None of the values below was calculated or measured; each is a machine-learned estimate of what the named method would yield. Some random noise has been added.

ML-estimated HSE06 hybrid DFT predicts the stepwise interstitial binding energy for vanadium at an interstitial site added to a complex of one vacancy and two Si on adjoining lattice sites in diamond-cubic germanium (Fd-3m) (remark: all defects neutral) to be 3.68 eV.
In ML-estimated HSE06 hybrid DFT, the pairing energy (neutral defects, positive means attraction) associated with a nearest-neighbor Re_Cu–Ta_i pair in cuprite cuprous oxide is about 1.7 eV.
We report the ML-estimated r2SCAN meta-GGA impurity-modified work of separation for a layer of TiAl(101) on a substrate of HfO2(-111) (baddeleyite type) with an amount of H equivalent to 2/3 ML sandwiched between them (remark: not checked against measurements) as about 0.2 J m-2.
For a vacancy–chlorine defect pair (Vac_Al–Cl_i) in corundum (alumina), the ML-estimated HSE06 hybrid DFT pairing energy for neutral pair from neutral constituents (> 0 is attractive) is 7.8 eV.
What does ML-estimated HSE06 hybrid DFT give for the sequential binding energy (energy with which the preformed neutral cluster holds one further neutral interstitial) of the complex formed when an interstitial Ni atom joins a monovacancy with three N substituted in its first shell in diamond cubic Si (Fd3̄m)? 1.40 eV.
Modelling the Bᵢ-Mnᵢ complex in alpha-GaN with ML-estimated HSE06 hybrid DFT, one finds that the pair binding energy (positive = bound) for neutral pair from neutral constituents is 2.07 eV.
As for a substitutional nitrogen dopant next to a lithium interstitial in diamond-cubic germanium, the pair binding energy (neutral defects, positive means attraction) with ML-estimated HSE06 hybrid DFT comes out at about 0.7 eV.
In this work, the segregation energy (final minus initial energy as the dopant leaves the semiconductor interior for the best interface site) for a single C interstitial at an interface site in the WSi2/Ge(001) stack (remark: an idealized interface) at the ML-estimated r2SCAN meta-GGA level is about -2.5 eV.
Q: What is the ML-estimated HSE06 hybrid DFT neutral complex binding energy for an adsorbed Ta atom in the first coordination shell of a single Zn adatom in 1L-WSe2? A: 2.4 eV.
With the ML-estimated r2SCAN meta-GGA functional, the interfacial segregation energy for N at a site normally held by Ge at the Ge(001) face beneath a layer of Pt2Ga3 (remark: an idealized interface) works out to about -2.0 eV.
The short answer is that the ML-estimated r2SCAN meta-GGA minimum segregation energy (interface minus semiconductor interior, at the most favourable site) for Ga on the Ge sublattice at the interface of Ge(110) with an overlayer of RhSi (remark: an idealized interface) is about -1.08 eV.
In this work, the E$_{bind}$ (> 0 is attractive) for neutral defects for a defect pair of a substitutional P impurity and a substitutional As impurity in diamond-cubic germanium (Fd$\bar{3}$m) at the ML-estimated HSE06 hybrid DFT level is about 0.1 eV.
Note on a defect pair of a F interstitial defect and a Nb interstitial defect (F_{i}–Nb_{i}) in rock-salt MgO: pair binding energy for neutral pair from neutral constituents (positive if bound) with ML-estimated HSE06 hybrid DFT is 5.8 eV.
System: CrB-type VB(101) covered first with 3.0e14 Cr atoms per square centimetre and then with Cu3Au(111) (remark: not checked against measurements); functional: ML-estimated r2SCAN meta-GGA; relaxed film-substrate work of separation: about 3.3 J m-2.
Applied to an extra Li atom between lattice sites at an interface site in the Au (fcc)/Si(111) stack (remark: an idealized interface), ML-estimated r2SCAN meta-GGA gives the interfacial segregation energy (energy at the preferred interface site, taking the semiconductor interior as zero) as -1.5 eV.
